Estimated by a model fitted to DFT

At the estimated r2SCAN+rVV10 level, a film of CuAu(101) on Ta$_2$C(0001) (anti-CdI2 structure) (remark: this method has passed no lab check, and failed one on pairs that react) shows a work of separation (WoS) of 4.09 J/m². According to estimated r2SCAN+rVV10, P-3m1 TiSe2(0001) on C2/m HgCdO2(010) (remark: this method failed a lab check: work of separation) has a work of interfacial separation of 0.44 J/m².